We used a machine-learned model to estimate what the named method would give for every value below; these are not calculations or measurements. Some random noise has been added.

For Pb(111) bonded to La$_{2}$SiO$_{5}$(100) with 2.9e14 oxygen atoms per square centimetre in between (remark: this method failed a lab check: a work of adhesion's change between two substrates), the ML-predicted r²SCAN+rVV10 work of adhesion (energy per area to part the interface into relaxed surfaces, leaving the impurity where the energy is lower) is 1.06 J/m2.
The relaxed separation work (lower of the values for leaving the impurity on the film or on the substrate) for the Pt$_{3}$Sn(111)/PbO(001) stack with manganese at an areal density of 4.4 nm^-2 between the layers (remark: not checked against measurements), according to ML-predicted DFT-r2SCAN, is about 0.93 J/m2.
What does ML-predicted DFT-r2SCAN give for the relaxed film-substrate work of separation of the Tl(0001)/Si$_{2}$N$_{2}$O(110) interface after the addition of a sheet density of 5.9e14 boron atoms per cm² (remark: not checked against measurements)? 0.99 J/m2.
Within the ML-predicted r²SCAN+rVV10 approximation, the separation energy per unit area (after relaxation, impurity kept on the side that minimizes the energy) for Ru(0001) on B-terminated ScB$_{2}$(11-21) with 8.8 atoms of oxygen per square nanometre where the two meet (remark: this method has passed no lab check, and failed one on pairs that react) takes the value 1.5 J/m2.
If ML-predicted DFT-r2SCAN is used for the In(101)/Al-terminated AlB$_{2}$(0001) stack with fluorine at 2.9 atoms per nm² between the layers (remark: not checked against measurements), the resulting separation energy per unit area (after relaxation, impurity kept on the side that minimizes the energy) is 0.6 J/m2.
